Estimates from a network trained on simulations for real and hypothetical materials (not first-principles results).

ML-DFT-r2SCAN run on LaMg6Rh2 (P4/mmm) finished: ΔH_f = -0.3 eV atom⁻¹
ML-DFT-r2SCAN run on crystalline Hf3VN4 on amorphous ZrO2 with 2 O/nm² between them (remark: a learned potential made the glass) finished: work per unit area to separate the interface without relaxation = 4.6 J/m^2
ML-r2SCAN+rVV10 run on TaTe4(100) grown on AlGaN2(010) [wurtzite (10-10)] (remark: this method failed a lab check) finished: work of separation W_sep = 0.5 J/m^2
an ML model of a dielectric-dependent hybrid + spin-orbit coupling run on junction between β-Al1.25In0.25Ga0.5O3 and β-Al1.5In0.5O3, pseudomorphic on β-Al0.25Sc1.75O3(−201) (remark: this method failed a lab check) finished: conduction band offset (β-Al1.5In0.5O3 relative to β-Al1.25In0.25Ga0.5O3) = 0.2 eV